Output of a DFT surrogate for possibly hypothetical materials:

Compound	Symmetry	Method	Result
Bi2AsTe	R-3m	ML-r2SCAN+rVV10	formation energy -0.01 eV/atom
Hf6Ti6CrSeS2	P3m1	ML-PBEsol	bulk modulus 131 GPa